Values estimated by a neural network for possibly hypothetical materials (not calculations):

compound & method & remark & Young's modulus [GPa] \\
\hline
amorphous GeAsSeS (atomic ratio Ge:As:Se:S = 13:6:67:14) & ML-r2SCAN+rVV10 & a learned potential made the glass & 12.2 \\
amorphous Bi$_{21.4}$Zr$_{15.5}$O$_{63.1}$ & ML-r2SCAN+rVV10 & a learned potential made the glass & 70 \\
CoMgP glass (atomic ratio Co:Mg:P = 62:20:18) & ML-DFT-r2SCAN & a learned potential made the glass; the modulus is about 15% above a fully relaxed glass's & 128 \\
amorphous Nb$_{21.5}$Ti$_{5.5}$Y$_{3.3}$O$_{69.7}$ & ML-r2SCAN+rVV10 & a learned potential made the glass & 81 \\
amorphous Ga53Zn40Sn7 oxide & ML-r2SCAN+rVV10 & a learned potential made the glass & 105 \\
amorphous C92N4Si4 at 2.926 g/cm³ & ML-r2SCAN+rVV10 & a learned potential made the glass & 544 \\
amorphous Fe81P12Si7 & ML-DFT-r2SCAN & a learned potential made the glass; the modulus is about 15% above a fully relaxed glass's & 149 \\
amorphous Ge$_{15.8}$Sn$_{12.4}$In$_{6.2}$O$_{65.6}$ & ML-r2SCAN+rVV10 & a learned potential made the glass & 93 \\
HfSiB glass (atomic ratio Hf:Si:B = 79:5:16, 2.527 g/cm3) & ML-r2SCAN+rVV10 & a learned potential made the glass & 125 \\
amorphous Al36La36Si19P9 oxide & ML-r2SCAN+rVV10 & a learned potential made the glass & 83 \\
amorphous SiCN:H (33 at.% Si, 27 at.% C, 3 at.% N and 37 at.% H, 2.142 g/cm3) & ML-r2SCAN+rVV10 & a learned potential made the glass & 126 \\
amorphous Si$_3$O (2.414 g/cm3) & ML-r2SCAN+rVV10 & a learned potential made the glass & 113 \\
amorphous Zn$_{35.6}$La$_{6.1}$Al$_{3.7}$Sn$_{1.4}$O$_{53.2}$ & ML-r2SCAN+rVV10 & a learned potential made the glass & 90 \\
amorphous Al$_{17.5}$Y$_{16}$Si$_{5.4}$O$_{61.1}$ & ML-r2SCAN+rVV10 & a learned potential made the glass & 115 \\
amorphous Sn38In34Al28 oxide & ML-r2SCAN+rVV10 & a learned potential made the glass & 127 \\
amorphous Sn79Ga15Si6 oxide & ML-r2SCAN+rVV10 & a learned potential made the glass & 124 \\
amorphous Si50Al23Ti14La13 oxide & ML-r2SCAN+rVV10 & a learned potential made the glass & 79 \\
amorphous SiSe (atomic ratio Si:Se = 33:67) & ML-r2SCAN+rVV10 & a learned potential made the glass & 12.8 \\
amorphous Al80Sc20 oxynitride with 6% N & ML-r2SCAN+rVV10 & a learned potential made the glass & 153 \\
CoTaB glass (atomic ratio Co:Ta:B = 63:22:15) & ML-DFT-r2SCAN & a learned potential made the glass; the modulus is about 15% above a fully relaxed glass's & 187 \\
amorphous Zr85Al15 oxynitride with 41% N & ML-r2SCAN+rVV10 & a learned potential made the glass & 151 \\
amorphous Sb22Se78 & ML-r2SCAN+rVV10 & a learned potential made the glass & 16.6 \\
amorphous Cr69Ge31 oxide & ML-r2SCAN+rVV10 & a learned potential made the glass & 46.7 \\
amorphous In44Sb25Zn18Sn13 oxide & ML-r2SCAN+rVV10 & a learned potential made the glass & 107 \\